Estimates, from a fitted model

ML-estimated bulk modulus [gigapascals]
LaTmCuS4: 70
Al₂.₀₁SiO₄.₄₃F₁.₈₅H₀.₁₅: 160
YGe3B: 90
Na₀.₉₅Pr₀.₀₅: 7.4
CrZn₃Fe₁.₂Co₂.₈O₁₂ (Im3̄): 170
K0.25Na0.75ZnF3: 66
SbClO₆: 25
Nb₁₁Ge₈: 180
Ta₄Ag₃S₈: 90
Zr2TiFe2W2: 170
FSi₂: 44
TbPt₀.₁₈Al₁.₈₂Si₂: 90
Al5C4: 180
NdCo₄Ge₃As₉: 120
Ca₃Ge₃Mo₂O₁₂: 130
NCl: 5.8
InSbOF₉: 19
Ba₀.₀₂Ni₀.₉₈F₂: 110
Nb₂Cu₄O₉: 90
CaFe₂Zn₁₀: 90
Sr₃Sc₂(SiO₄)₃: 140
Zr0.9V0.1: 90
Bi₃AuS₆: 42
ZrSi₁₂: 100
VNiSb (F-43m): 120
HoFe₄Cd₃O₁₂: 180
NdAl₃NiO₇: 170
Sr2HfPtSe6 (C2/m): 52
Mn₃Cr₂Si₃S₁₂: 60
SrSiPt₃: 140
LaTb₃Ni₅: 77
Zr₀.₉Sc₀.₁Se₀.₉: 110